Estimates, from a fitted model

# ML-estimated Vickers hardness [GPa]
KSe is 0.69
Sc$_2$Ir$_4$Ni$_2$Ge is 8.4
SrMnSi is 3.81
Ga$_2$SnO$_3$F$_2$ is 5.2
Al0.95Sc0.05Br3 is 0.69
Nb$_3$Si$_2$ is 13.7
EuCuBiS$_3$ is 1.54
AgCu$_7$Ge$_2$ is 4.80